Output of a DFT surrogate for materials that may not exist (not calculations):

## trigonal LaCoTeO6 [P312, trigonal], temperature: 300
ML-DFT-r2SCAN results
isotopically pure average lattice thermal conductivity at room temperature (r2SCAN, BTE): 9.8 W/(m·K)

## Sb2W2O11 [R-3m]
ML-DFT-r2SCAN results
ε_∞ (r2SCAN): 3.79

## tetragonal Ta3Mo4Re (1 0 4) [P4/mmm, tetragonal]
ML-RPBE results
RPBE adsorption energy of C: 1.07 eV

## tetragonal Ba8As5I [I-4, tetragonal]
ML-DFT-HSE06 results
electronic part of the relative permittivity (ε_el): 7.62

## Rh (111)/AlPO4 (10−12)
ML-r2SCAN+rVV10 with HSE06 band edges results
Schottky barrier height for electrons: 3.16 eV

## rhombohedral Sr6CaZr(BO3)6 [R-3, rhombohedral], Mg substitutional on Zr (Mg_Zr)
ML-r2SCAN with HSE06 band edges results
remark: further charges may be stable
(0/1−) acceptor level above the valence band: 1.26 eV

## hexagonal TiWIr6 [P-6m2, hexagonal]
ML-DFT-r2SCAN results
unscreened plasma frequency: 4.73 eV

## tetragonal Be2B7Sb2As3P6 [P41212, tetragonal]
ML-r2SCAN+rVV10 results
orientation-averaged linear expansion coefficient α(300 K): 4.6 10⁻⁶/K